Estimates, from a fitted model

In the case of Br9Ca3Cl2MnRb3, the room-temperature ML-estimated effective mass of electrons is 8.1 free electron masses.